Machine-learning estimates, not calculations

monoclinic HfO2, Al substituting for Hf and substitutional Mo on the Hf site side by side by ML-estimated HSE06 (remark: shallow levels aren't counted) => +1/0 level below the conduction band minimum 2.76 eV
sapphire (Al2O3), Na_Al substitution next to an extra, interstitial O atom by ML-predicted HSE06 (remark: shallow levels aren't counted) => transition level for +1/0 relative to the VBM 0.81 eV